These calculated values have been blurred a little, so none is exact.

The approximate DFT (r2SCAN) functional places the vacancy formation energy for V_W-mediated Ge_W diffusion in W (wolfram) (Im-3m, No. 229, bcc) at about 3.31 eV.
The approximate DFT (r2SCAN) data give the vacancy formation energy for V_Au-mediated Zr_Au diffusion in Au (gold) (Fm-3m, No. 225, fcc) as 0.7 eV.
When Re migration by the vacancy mechanism in Ru (P63/mmc, hcp, on Ru's site, paired with a vacancy of Ru) is treated with approximate DFT (r2SCAN), the vacancy formation energy is about 3.3 eV.
The approximate DFT (r2SCAN) functional places the vacancy formation energy for Sn migration by the vacancy mechanism in Ir (Fm-3m, fcc, on Ir's site, paired with a vacancy of Ir) at 1.4 eV.
The table lists the approximate DFT (r2SCAN) vacancy formation energy for V_Mo-mediated Zn_Mo diffusion in Mo (molybdenum) (Im-3m, No. 229, bcc) as 3.18 eV.
The table lists the approximate DFT (r2SCAN) vacancy formation energy for V_Pt-mediated Pd_Pt diffusion in Pt (platinum) (Fm-3m, No. 225, fcc) as 0.90 eV.
Question: For vanadium migration by the vacancy mechanism in Pt (Fm-3m, fcc, on Pt's site, paired with a vacancy of Pt) (remark: In r2SCAN the guest polarises the host, so that the supercell has 14 Bohr magnetons at the lowest form, and 4 at the saddle), what is the vacancy formation energy in approximate DFT (r2SCAN)? Answer: about 0.5 eV.
The approximate DFT (r2SCAN) functional places the vacancy formation energy for V_Au-mediated Ti_Au diffusion in Au (gold) (Fm-3m, No. 225, fcc) at 0.65 eV.
For V_Ag-mediated Ru_Ag diffusion in Ag (metallic silver) (Fm-3m, No. 225, fcc), the vacancy formation energy at the approximate DFT (r2SCAN) level of theory is 1.3 eV.
For vanadium migration by the vacancy mechanism in Au (Fm-3m, fcc, on Au's site, paired with a vacancy of Au), the approximate DFT (r2SCAN) vacancy formation energy is 0.2 eV.
For reference, the approximate DFT (r2SCAN) vacancy formation energy for V_Ta-mediated Mo_Ta diffusion in Ta (elemental tantalum) (Im-3m, No. 229, bcc) is about 3.39 eV.
Evaluating the vacancy formation energy for Zr migration by the vacancy mechanism in W (Im-3m, bcc, on W's site, paired with a vacancy of W) with approximate DFT (r2SCAN) gives 3.5 eV.
The table lists the approximate DFT (r2SCAN) vacancy formation energy for V_Cu-mediated Ge_Cu diffusion in Cu (copper) (Fm-3m, No. 225, fcc) as about 1.05 eV.
Approximate DFT (r2SCAN) | V_Nb-mediated In_Nb diffusion in Nb (columbium) (Im-3m, No. 229, bcc) | vacancy formation energy | about 3.03 eV
Within the approximate DFT (r2SCAN) approximation, the vacancy formation energy for Si migration by the vacancy mechanism in Mo (Im-3m, bcc, on Mo's site, paired with a vacancy of Mo) takes the value 3.00 eV.
As for Sn migration by the vacancy mechanism in Ni (Fm-3m, fcc, on Ni's site, paired with a vacancy of Ni), the vacancy formation energy with approximate DFT (r2SCAN) comes out at about 1.5 eV.
We report the approximate DFT (r2SCAN) vacancy formation energy for V_Mo-mediated Cr_Mo diffusion in Mo (molybdenum) (Im-3m, No. 229, bcc) as about 2.66 eV.
